{"formula": "Ca₃In", "sg": "Pm-3m, cubic", "xc": "ML-DFT (r2SCAN)", "formation energy per atom [eV per atom]": -0.34}
{"formula": "MoNb₃₅Pt₁₈ (101)", "sg": "P1, triclinic", "xc": "ML-DFT (r2SCAN)", "surface formation energy [J/m2]": 2.53}
{"formula": "non-crystalline germanium tungsten lutetium magnesium oxide (Ge₀.₆₃W₀.₂₁Lu₀.₁₂Mg₀.₀₄O₂.₁₁)", "xc": "ML-r²SCAN+rVV10", "remark": "a learned potential made the glass", "energy of formation from the elements [eV per atom]": -2.08}
{"formula": "Br₂NbVO₆", "sg": "P1, triclinic", "xc": "ML-optB88-vdW", "predicted VBM–CBM gap [eV]": 0.63}